crystal  symmetry  system  method  remark  result
Ni(111) on BeAl2O4(100) (olivine structure)  -  -  ML-r2SCAN+rVV10 with HSE06 band edges  -  electron injection barrier 5.25 eV
Hf2Th2Cu2Si3Ge3Te2  P4mm  -  ML-r2SCAN+rVV10  -  predicted band gap E$_g$ 0.00 eV
Ca2CuGe2P  R3m  -  ML-r²SCAN  -  shear modulus G 42.5 GPa
tetragonal Y$_2$Zr$_3$C$_2$N$_3$  I4/mmm  -  ML-r²SCAN  -  E$_f$ -1.56 eV atom⁻¹
amorphous Sb$_{17}$Te$_{18}$S$_{65}$  -  -  ML-HSE  a learned potential made the glass  predicted electronic gap not counting tail states 1.75 eV
tetragonal BaLaSbO$_5$  I4/mmm  point defect Va$_\text{O}$ (q = 0), μ_O at the O-rich limit  ML-r²SCAN  -  formation energy E$_f$ 3.27 eV
FeAl$_3$Si$_2$(100) (Pbcn)/CuGaSe$_2$(110) (I$\bar{4}$2d) stack  -  -  ML-r2SCAN+rVV10 with HSE06 band edges  this method failed a lab check  electron injection barrier 0.40 eV
BaPt2Sb2  P4/nmm  (001) surface  ML-r²SCAN  -  vacuum work function 3.87 eV
orthorhombic Yb$_3$VNb$_2$  Fmm2  (101) facet  ML-r²SCAN  -  surface energy σ 1.05 J/m^2
monoclinic RbNiCoF$_6$  C2/c  -  ML-r2SCAN+U  without LO-TO splitting  maximum zone-center phonon frequency (no LO-TO splitting) 539 cm⁻¹
bilayer ZrTaS$_4$  -  -  ML-r2SCAN+rVV10  this method failed a lab check  W$_{sep}$ 0.320 J/m^2
rhombohedral HgBe$_2$O$_3$  R$\bar{3}$m  interstitial beryllium (Be$_\text{i}$) diffusion, ion charge: 2, path: the easiest  ML-r2SCAN on a learned potential's paths  -  migration barrier 0.99 eV
triclinic Ni$_4$PtZr$_3$O$_{12}$  P$\bar{1}$  -  ML-r²SCAN  -  ε$_s$ 16.2
amorphous Al$_{0.8}$Lu$_{0.2}$O$_{0.91}$N$_{0.39}$/GaAs interface  -  -  ML-r2SCAN with hybrid band edges  a learned potential made the glass; this method failed a lab check  conduction band discontinuity (barrier for electrons) 1.75 eV
rhombohedral Ra$_3$NiO$_6$  R$\bar{3}$  -  ML-r²SCAN  -  bulk elastic modulus 77 GPa
tetragonal TiAg$_2$Al$_5$  P4/nmm  -  ML-r²SCAN  -  shear modulus G 59 GPa
SiGe(100)/TaSn$_2$ interface  -  -  ML-r²SCAN  -  areal energy density of the interface 0.92 J/m^2
NaScSi2O6  C2/c  -  ML-r²SCAN  -  ε$_s$ 8.6
R-3c PrAlO3(01-12) on I-43d Bi4Si3O12(100)  -  -  ML-r2SCAN+rVV10 with HSE06 band edges  4f levels left out  valence band offset E$_v$(PrAlO$_3$) − E$_v$(Bi$_4$Si$_3$O$_{12}$) 0.66 eV
ZnSnP2  Pna21  -  ML-HSE06, on the structure from r2SCANh  -  ε$_∞$ (HSE06) 9.6
tetragonal Be$_2$SnGeP$_4$  I$\bar{4}$  -  ML-r²SCAN  -  m$_h$* 0.38 mₑ
LaBO$_3$(011) (Pnma) on a Ba$_3$P$_2$O$_8$(0001) (R$\bar{3}$m) substrate  -  -  ML-r2SCAN+rVV10 with HSE06 band edges  -  valence band offset E$_v$(LaBO$_3$) − E$_v$(Ba$_3$P$_2$O$_8$) 0.02 eV
rhombohedral ThRuH$_6$  R$\bar{3}$m  -  ML-r²SCAN  -  m$_h$* 2.48 mₑ
Ir(111)–ZnO(11$\bar{2}$0) interface  -  -  ML-r2SCAN+rVV10  this method failed a lab check  ideal work of separation 1.59 J/m^2